Machine-learning estimates, not calculations

LiTaO<sub>3</sub> (lithium tantalate) (R3c), La interstitial migration, rhombohedral, 3+ charge state / surrogate DFT-HSE06 / migration barrier: 3.07 eV
WS<sub>2</sub> (tungsten disulphide) (P6<sub>3</sub>/mmc), Zr interstitial migration, bulk 2H, neutral charge state / ML-predicted DFT-r2SCAN / migration barrier: 1.56 eV
GaP (gallium(III) phosphide), F interstitial migration, 1+ charge state / ML-estimated DFT-r2SCAN / migration barrier: 1.52 eV
ZrN (Fm-3m), Cu migration by the vacancy mechanism, rock-salt, on N's site, paired with a vacancy of N / surrogate DFT-r2SCAN / migration barrier: 3.79 eV